Estimated by a model fitted to DFT

{"formula": "TbHg (110) (Pm3̄m)/CaF₂ (110) (Fm3̄m) stack", "xc": "ML-estimated r²SCAN+rVV10", "remark": "this method failed a lab check: work of separation", "separation work [J/m2]": 1.07}
{"formula": "Pt (001) in contact with LiCl (110)", "xc": "ML-estimated r²SCAN+rVV10", "remark": "this method failed a lab check: a work of adhesion's change between two substrates", "ideal work of separation (W_sep) [J/m2]": 0.71}
{"formula": "K (110) in contact with CoSi (110)", "xc": "ML-estimated r²SCAN+rVV10", "remark": "this method has passed no lab check, and failed one on pairs that react", "ideal work of separation (W_sep) [J/m2]": 1.3}
{"formula": "Zr (101̄1) (P6₃/mmc)/La₂O₂Se (011̄1) (P3̄m1) stack", "xc": "ML-estimated r²SCAN+rVV10", "remark": "this method failed a lab check: work of separation", "separation work [J/m2]": 1.66}
{"formula": "Pa-3 PdAs2(100) on Fd-3m Fe3O4(100)", "xc": "ML-estimated r²SCAN+rVV10", "separation work [J/m2]": 1.61}
{"formula": "ScNi₂ (111) (Fd3̄m)/PaAs (100) (Fm3̄m) stack", "xc": "ML-estimated r²SCAN+rVV10", "separation work [J/m2]": 3.22}
{"formula": "PtTe₂ (0001) (P3̄m1)/SrAu₂O₄ (100) (I4₁/a) stack", "xc": "ML-estimated r²SCAN+rVV10", "remark": "this method failed a lab check: work of separation", "separation work [J/m2]": 1.19}
{"formula": "Cmcm HfSi2(010) on Pnma TiSi(110)", "xc": "ML-estimated r²SCAN+rVV10", "separation work [J/m2]": 3.09}
{"formula": "Pm-3m SmRh(110) on P6/mmm NbAu2(10-10)", "xc": "ML-estimated r²SCAN+rVV10", "separation work [J/m2]": 3.61}
{"formula": "IrGe₄ (101̄1) (P3₁21)/ZrRu (110) (Pm3̄m) stack", "xc": "ML-estimated r²SCAN+rVV10", "separation work [J/m2]": 3.23}
{"formula": "I4/m Hf5Te4(110) on Fm-3m ZrO2(110)", "xc": "ML-estimated r²SCAN+rVV10", "remark": "this method failed a lab check: work of separation", "separation work [J/m2]": 1.23}
{"formula": "Al (100) (Fm3̄m)/VIr₃ (110) (Pm3̄m) stack", "xc": "ML-estimated r²SCAN+rVV10", "separation work [J/m2]": 5.34}
{"formula": "TaSb₂ (001) (C2/m)/BaO₂ (110) (I4/mmm) stack", "xc": "ML-estimated r²SCAN+rVV10", "remark": "this method failed a lab check: work of separation", "separation work [J/m2]": 3.75}
{"formula": "P63/mmc Na3Sb(0001) on Pnma GdGaO3(110)", "xc": "ML-estimated r²SCAN+rVV10", "separation work [J/m2]": 1.09}
{"formula": "Tl₂O (0001) (R3̄m)/RbI (100) (Fm3̄m) stack", "xc": "ML-estimated r²SCAN+rVV10", "separation work [J/m2]": 0.26}
{"formula": "Ccce AuSn4(010) on P63/mmc Re(10-10)", "xc": "ML-estimated r²SCAN+rVV10", "separation work [J/m2]": 2.6}
{"formula": "TiAl₃ (101) (I4/mmm)/Pt (100) (Fm3̄m) stack", "xc": "ML-estimated r²SCAN+rVV10", "separation work [J/m2]": 5.22}
{"formula": "SrPd₅ (101̄0) (P6/mmm)/ZrNi₃ (0001) (P6₃/mmc) stack", "xc": "ML-estimated r²SCAN+rVV10", "separation work [J/m2]": 3.95}
{"formula": "Nb₅Si₃ (100) (I4/mcm)/NiTiO₃ (101̄1) (R3̄) stack", "xc": "ML-estimated r²SCAN+rVV10", "remark": "this method failed a lab check: work of separation", "separation work [J/m2]": 2.73}
{"formula": "V (110) (Im3̄m)/KO (111) (Cmce) stack", "xc": "ML-estimated r²SCAN+rVV10", "remark": "this method failed a lab check: work of separation", "separation work [J/m2]": 0.47}
{"formula": "Pm-3n V3Sn(100) on R-3m PdCoO2(01-15)", "xc": "ML-estimated r²SCAN+rVV10", "separation work [J/m2]": 4.12}
{"formula": "Pm-3n Nb3Sn(110) on P42/nmc ZrO2(100)", "xc": "ML-estimated r²SCAN+rVV10", "remark": "this method failed a lab check: work of separation", "separation work [J/m2]": 2.46}
{"formula": "Y₂C₃ (110) (I4̄3d)/SrZrO₃ (110) (Pm3̄m) stack", "xc": "ML-estimated r²SCAN+rVV10", "remark": "this method failed a lab check: work of separation", "separation work [J/m2]": 1.84}
{"formula": "P63/mmc NbSe2(0001) on P6/mmm YGa2(0001)", "xc": "ML-estimated r²SCAN+rVV10", "separation work [J/m2]": 2.73}
{"formula": "La₂O₃ (0001) (P3̄m1)/CaIn₂P₂ (0001) (P6₃/mmc) stack", "xc": "ML-estimated r²SCAN+rVV10", "separation work [J/m2]": 0.88}
{"formula": "Pnnm CrB4(101) on Fm-3m Cu(110)", "xc": "ML-estimated r²SCAN+rVV10", "separation work [J/m2]": 3.07}
{"formula": "Al (110) (Fm3̄m)/Ni₃Ge (110) (Pm3̄m) stack", "xc": "ML-estimated r²SCAN+rVV10", "separation work [J/m2]": 4.5}
{"formula": "Pt(111) on Re-ended ReB2(0001) (rhenium diboride structure)", "xc": "ML-estimated r²SCAN+rVV10", "remark": "this method has passed no lab check, and failed one on pairs that react", "ideal work of separation (W_sep) [J/m2]": 5.66}
{"formula": "Ti₃InN (111) (Pm3̄m)/Nb₂C (100) (Pnma) stack", "xc": "ML-estimated r²SCAN+rVV10", "separation work [J/m2]": 3.73}
{"formula": "ZrTe₅ (010) (Cmcm)/PtIn₂ (111) (Fm3̄m) stack", "xc": "ML-estimated r²SCAN+rVV10", "separation work [J/m2]": 0.49}
{"formula": "Rb₂PtCl₆ (110) (Fm3̄m)/VFeSb (110) (F4̄3m) stack", "xc": "ML-estimated r²SCAN+rVV10", "separation work [J/m2]": 1.51}
{"formula": "Pnma K2SO4(100) on Fm-3m NaCl(110)", "xc": "ML-estimated r²SCAN+rVV10", "separation work [J/m2]": 0.39}